Formula & Method & Remark & Schottky barrier to the conduction band [eV] \\
\hline
TiH$_{2}$ on β-Ga$_{2}$O$_{3}$(001) & ML-r2SCAN with HSE06 band edges & this method failed a lab check & 0.1 \\
Mg$_{2}$Y on α-Ga$_{2}$O$_{3}$(0001) & ML-r2SCAN with HSE06 band edges & this method failed a lab check & -0.1 \\
YSn$_{3}$ on diamond(110) & ML-r2SCAN with HSE06 band edges & this method failed a lab check & 4.1 \\
LaOs$_{2}$ on 6H-SiC(000$\bar{1}$) & ML-r2SCAN with HSE06 band edges & this method failed a lab check & 1.4 \\
ZrNi on AlSb(110) & ML-r2SCAN with HSE06 band edges & this method failed a lab check & 0.8 \\
EuSi$_{2}$ on Si(110), with Pd segregated at the interface & ML-r2SCAN with HSE06 band edges & this method failed a lab check & 0.6 \\
WN on ZnO(0001) & ML-r2SCAN with HSE06 band edges & this method failed a lab check & -0.6 \\
Sc$_{3}$RuC$_{4}$ on Si(100) & ML-r2SCAN with HSE06 band edges & this method failed a lab check & 0.2 \\
ScPd on β-Ga$_{2}$O$_{3}$(100) & ML-r2SCAN with HSE06 band edges & this method failed a lab check & 0.0 \\
IrSn on GaP(110) & ML-r2SCAN with HSE06 band edges & this method failed a lab check & 1.4 \\
VPd$_{3}$ on Si(100), with As segregated at the interface & ML-r2SCAN with HSE06 band edges & this method failed a lab check & 0.5 \\
YPb2 on Si(110), with segregated Sc & ML-r2SCAN with HSE06 band edges & this method failed a lab check & 0.4 \\
ScRh on Si(110), with Ga segregated at the interface & ML-r2SCAN with HSE06 band edges & this method failed a lab check & 0.4 \\
NbSn$_{2}$ on diamond(100) & ML-r2SCAN with HSE06 band edges & this method failed a lab check & 4.1 \\
LaRh$_{3}$ on 3C-SiC(100) & ML-r2SCAN with HSE06 band edges & this method failed a lab check & 0.7 \\
Ir2P on CdS(10-10) & ML-r2SCAN with HSE06 band edges & this method failed a lab check & 0.4 \\
ZrIr$_{2}$ on InGaAs$_{2}$(001) & ML-r2SCAN with HSE06 band edges & this method failed a lab check & -0.1 \\
Tb on AlGaN$_{2}$(000$\bar{1}$) & ML-r2SCAN with HSE06 band edges & this method failed a lab check; 4f levels left out & 1.6 \\
Pd$_{3}$Pb on H-terminated diamond(100) & ML-r2SCAN with HSE06 band edges & this method failed a lab check & 4.8 \\
LaPd$_{5}$ on ZnS(001) & ML-r2SCAN with HSE06 band edges & this method failed a lab check & 1.2 \\
TiZn$_{2}$ on c-BN(001) & ML-r2SCAN with HSE06 band edges & this method failed a lab check & 3.1 \\
Hf2Au on Ge(001) & ML-r2SCAN with HSE06 band edges & this method failed a lab check & 0.4 \\
Zr$_{3}$Ir on InGaAs$_{2}$(110) & ML-r2SCAN with HSE06 band edges & this method failed a lab check & -0.1 \\
RhAs on Si(111), with O segregated at the interface & ML-r2SCAN with HSE06 band edges & this method failed a lab check & 0.6 \\
Ti$_{2}$AlN on GaN(10$\bar{1}$0) & ML-r2SCAN with HSE06 band edges & this method failed a lab check & 0.6 \\
VPd$_{3}$ on 3C-SiC(100) & ML-r2SCAN with HSE06 band edges & this method failed a lab check & 0.7 \\
PtTe2 on AlN(10-10) & ML-r2SCAN with HSE06 band edges & this method failed a lab check & 2.8 \\
VIr on Si(100) & ML-r2SCAN with HSE06 band edges & this method failed a lab check & 0.6 \\
Ti$_{3}$Pt$_{5}$ on InAlAs$_{2}$(110) & ML-r2SCAN with HSE06 band edges & this method failed a lab check & 0.5 \\
YZn on 3C-SiC(110) & ML-r2SCAN with HSE06 band edges & this method failed a lab check & 0.7 \\
Pt$_{3}$Pb on GaN(0001) & ML-r2SCAN with HSE06 band edges & this method failed a lab check & 1.3 \\
ScRh on diamond(111) & ML-r2SCAN with HSE06 band edges & this method failed a lab check & 4.1 \\